Q: What does ML-r2SCAN give for the point defect V_Te (q = 0) in ullmannite-type BiIrTe?
A: The change in total cell magnetization due to one vacancy is -0.001 Bohr magnetons.

Task: estimate the ML-r2SCAN result for cubic Zr₄Al₇Ga₆ intermetallic [Im3̄m].
Answer: energy of the lowest plasmon mode 15.6 eV

Task: estimate the ML-r2SCAN result for tetragonal SmRu₆Pd₆ intermetallic [I4/m].
Answer: reflectance at the local minimum of the reflection spectrum 65.0 %

Q: What does ML-r2SCAN+U give for monoclinic KLiMnAs₂O₆ [P2₁] (at 300 K)?
A: The phonon thermal diffusivity D_ph is 0.47 mm²/s.

Q: What does ML-r2SCAN give for rhombohedral MgCo₄Al₃ intermetallic [R3̄m]?
A: The mean acoustic wave velocity is 4.83 km/s.

Task: estimate the ML-r2SCAN+U result for orthorhombic scandium indium iron oxide ScIn₃Fe₄O₁₂ [Fmm2] (at 300 K).
Answer: κ_L,c 5.3 W/mK

Task: estimate the ML-r2SCAN result for orthorhombic Ta₃FeIr₄ intermetallic [Pmmm].
Answer: N(E_F) with SOC 0.541 per eV per atom

Task: estimate the ML-r2SCAN result for tetragonal vanadium germanide V₃Ge₂ [P4/mbm].
Answer: K/G 1.39